Properties predicted by machine learning for known or invented materials (not calculations)

ML-DFT-r2SCAN gives Li$_{2}$Zr$_{2}$Sb$_{2}$O (I4/mmm) a predicted E$_{g}$ of 0.0 eV.